Estimates, from a fitted model

The ML-estimated atomic volume of SrH₂SeO₅ lies near 13.31 Å^3.
Co2Ni3S6O18 datasheet
ML-estimated volume per atom (typ.): 12.1 Å³
Y₇C₂Cl₁₂N shows an ML-estimated average atomic volume of around 23.7 Å³.